Surrogate-model predictions

According to ML-r²SCAN+rVV10, hexagonal TaB₂ (10-11) covered by TaN (10-10) [P-6m2] has a work of interfacial separation of 1.9 J/m^2. At the ML-r²SCAN+rVV10 level, rhombohedral RbPrSe₂ (0001) covered by hexagonal Ti (0001) (remark: this method failed a lab check: work of separation) shows a work of interfacial separation of 0.5 J/m^2. According to ML-r²SCAN+rVV10, TiO₂ (100) [P4₂/mnm] covered by cubic SrTl (100) (remark: this method failed a lab check: work of separation) has a work of interfacial separation of 1.7 J/m^2. At the ML-r²SCAN+rVV10 level, trigonal SrMg₂N₂ (0001) covered by cubic YB₁₂ (111) (remark: this method failed a lab check: work of separation) shows a work of interfacial separation of 1.9 J/m^2. According to ML-r²SCAN+rVV10, γ-Ni (111) covered by orthorhombic Zr₂Se (010) has a work of interfacial separation of 3.8 J/m^2. According to ML-r²SCAN+rVV10, tetragonal InGaAs₂ (100) [zincblende (110)] covered by cubic RuAl (100) (remark: this method failed a lab check: work of separation) has a work of interfacial separation of 3.8 J/m^2. At the ML-r²SCAN+rVV10 level, tetragonal Ir₃Si (110) covered by tetragonal TaRu (110) shows a work of interfacial separation of 6.6 J/m^2. According to ML-r²SCAN+rVV10, TaN (10-11) [P-6m2] covered by trigonal Ag₂F (10-10) has a work of interfacial separation of 3.7 J/m^2.